# ML estimates

Calculations on the largely disordered Zr3Ni/amorphous ZrO2 interface, with 4.5 O/nm² at the interface with ML-DFT-r2SCAN (remark: a learned potential made the glass) yield a unrelaxed work of separation of 3.98 J/m².
With ML-DFT-r2SCAN, we obtain for the crystalline Zr3TiC4/amorphous HfSiO4 interface, with 4.5 O/nm² at the interface (remark: a learned potential made the glass) a unrelaxed work of separation of 2.16 J/m².
With ML-DFT-r2SCAN, we obtain for crystalline TcPd on amorphous Al2O3 (remark: a learned potential made the glass) a unrelaxed work of separation of 1.55 J/m².
Calculations on the FeNi/amorphous ZrO2 interface with ML-DFT-r2SCAN (remark: a learned potential made the glass) yield a unrelaxed work of separation of 1.96 J/m².
Calculations on IrSb on amorphous SiO2 with ML-DFT-r2SCAN (remark: a learned potential made the glass) yield a unrelaxed work of separation of 0.04 J/m².
Calculations on the crystalline TaAlN2/amorphous ZrO2 interface with ML-DFT-r2SCAN (remark: a learned potential made the glass) yield a unrelaxed work of separation of 2.73 J/m².
With ML-DFT-r2SCAN, we obtain for Rh3Zn on amorphous HfSiO4 (remark: a learned potential made the glass) a unrelaxed work of separation of 0.87 J/m².
With ML-DFT-r2SCAN, we obtain for largely disordered Tc3Pb on amorphous HfSiO4 (remark: a learned potential made the glass) a unrelaxed work of separation of 0.57 J/m².
With ML-DFT-r2SCAN, we obtain for the Sc3La/amorphous Al2O3 interface (remark: a learned potential made the glass) a unrelaxed work of separation of 4.01 J/m².
Calculations on the crystalline Mo3Mn/amorphous ZrO2 interface with ML-DFT-r2SCAN (remark: a learned potential made the glass) yield a unrelaxed work of separation of 2.83 J/m².
With ML-DFT-r2SCAN, we obtain for the Fe3Re/amorphous Al2O3 interface (remark: a learned potential made the glass) a unrelaxed work of separation of 1.98 J/m².
Calculations on the Cd3Rh/amorphous ZrO2 interface with ML-DFT-r2SCAN (remark: a learned potential made the glass) yield a unrelaxed work of separation of 0.65 J/m².
With ML-DFT-r2SCAN, we obtain for the Pt3Cu/amorphous SiO2 interface (remark: a learned potential made the glass) a unrelaxed work of separation of 0.54 J/m².
With ML-DFT-r2SCAN, we obtain for crystalline Tl3W on amorphous Al2O3 with 7 O/nm² between them (remark: a learned potential made the glass) a unrelaxed work of separation of 1.88 J/m².
Calculations on the Mo3Rh/amorphous ZrO2 interface with ML-DFT-r2SCAN (remark: a learned potential made the glass) yield a unrelaxed work of separation of 2.85 J/m².
Calculations on the crystalline TaVN2/amorphous Al2O3 interface with ML-DFT-r2SCAN (remark: a learned potential made the glass) yield a unrelaxed work of separation of 1.73 J/m².
With ML-DFT-r2SCAN, we obtain for Pd3Tc on amorphous HfO2 (remark: a learned potential made the glass) a unrelaxed work of separation of 1.36 J/m².
Calculations on the crystalline BeW/amorphous HfO2 interface with ML-DFT-r2SCAN (remark: a learned potential made the glass) yield a unrelaxed work of separation of 3.11 J/m².
With ML-DFT-r2SCAN, we obtain for Co3Ni on amorphous HfO2 (remark: a learned potential made the glass) a unrelaxed work of separation of 2.00 J/m².
Calculations on the crystalline Ta3YN4/amorphous HfSiO4 interface with ML-DFT-r2SCAN (remark: a learned potential made the glass) yield a unrelaxed work of separation of 1.22 J/m².
With ML-DFT-r2SCAN, we obtain for the AuTc/amorphous Al2O3 interface, with 2 O/nm² at the interface (remark: a learned potential made the glass) a unrelaxed work of separation of 1.44 J/m².
With ML-DFT-r2SCAN, we obtain for the ReZr/amorphous ZrO2 interface, with 2 O/nm² at the interface (remark: a learned potential made the glass) a unrelaxed work of separation of 4.19 J/m².
With ML-DFT-r2SCAN, we obtain for crystalline CuIr on amorphous HfO2 (remark: a learned potential made the glass) a unrelaxed work of separation of 1.32 J/m².
Calculations on crystalline Pb3MoC4 on amorphous Al2O3 with ML-DFT-r2SCAN (remark: a learned potential made the glass) yield a unrelaxed work of separation of 0.61 J/m².